Machine-learning estimates, not calculations

Ta(110) on a V6Si5(011) substrate was studied in estimated r2SCAN+rVV10, where its interfacial work of separation equals 4.3 J/m^2. Cr(110) on a ZrC(001) substrate was studied in estimated r2SCAN+rVV10 (remark: this method has passed no lab check, and failed one on pairs that react), where its interfacial work of separation equals 3.3 J/m^2. Within estimated r2SCAN+rVV10, TaIr3(100) on a ZrMo2(111) substrate is found to have an interfacial work of separation of 6 J/m^2. SnO2(110) on a ZrGeO4(112) substrate was studied in estimated r2SCAN+rVV10, where its interfacial work of separation equals 1.3 J/m^2. Within estimated r2SCAN+rVV10, SrMg(100) on a LaRh(010) substrate is found to have an interfacial work of separation of 1.2 J/m^2. Within estimated r2SCAN+rVV10, YSi(010) on a Ni(111) substrate is found to have an interfacial work of separation of 2.9 J/m^2. Within estimated r2SCAN+rVV10, Pnma NiGe(001) on R-3m GaGeTe(0001) (remark: this method failed a lab check: work of separation) is found to have an interfacial work of separation of 0.4 J/m^2. Pnma Sr2Si(100) on C2/c Al2Ge2O7(11-1) was studied in estimated r2SCAN+rVV10, where its interfacial work of separation equals 1.5 J/m^2. Within estimated r2SCAN+rVV10, Ti3Se4(10-10) on a SiO2(100) [P41212] substrate (remark: this method failed a lab check: work of separation) is found to have an interfacial work of separation of 1.7 J/m^2. Within estimated r2SCAN+rVV10, In(101) on a ZnTe(100) substrate (remark: this method failed a lab check: work of separation) is found to have an interfacial work of separation of 0.7 J/m^2. Within estimated r2SCAN+rVV10, Pm-3m ErMg(110) on P-43m Cu3VSe4(110) (remark: this method failed a lab check: work of separation) is found to have an interfacial work of separation of 2.1 J/m^2. Al(110) on a PdAs2(100) substrate was studied in estimated r2SCAN+rVV10, where its interfacial work of separation equals 1.7 J/m^2.